Learned estimates of DFT results for known or invented materials:

crystal  method  remark  CBM of the second layer relative to the first layer [eV]
Al0.375Ga0.625As0.4375P0.5625/In0.9375Ga0.0625P on AlP(001)  ML-HSE06 + spin-orbit coupling  this method failed a lab check  -0.33
junction between Si<sub>0.25</sub>Ge<sub>0.75</sub> and Si<sub>0.1875</sub>Ge<sub>0.8125</sub>, coherently strained to (110)-oriented Si<sub>0.75</sub>Ge<sub>0.25</sub>  ML-HSE06 + spin-orbit coupling  this method failed a lab check  0.00
junction between MgS<sub>0.9375</sub>Te<sub>0.0625</sub> and Al<sub>0.25</sub>Ga<sub>0.75</sub>As, coherently strained to (001)-oriented Si<sub>0.75</sub>Ge<sub>0.25</sub>  ML-HSE06 + spin-orbit coupling  this method failed a lab check  -0.10
junction between In<sub>0.875</sub>Ga<sub>0.125</sub>As<sub>0.75</sub>P<sub>0.25</sub> and In<sub>0.4375</sub>Al<sub>0.0625</sub>Ga<sub>0.5</sub>As<sub>0.875</sub>Sb<sub>0.125</sub>, coherently strained to (001)-oriented InP  ML-HSE06 + spin-orbit coupling  this method failed a lab check  0.14